Properties predicted by machine learning for possibly hypothetical materials (not calculations):

[ML-DFT (r2SCAN)] Hf5Sn3 (#193): volume per atom = 22.0 Å³ per atom
[ML-DFT (r2SCAN)] GePS2Y4 (#10): volume per atom = 22.9 Å³ per atom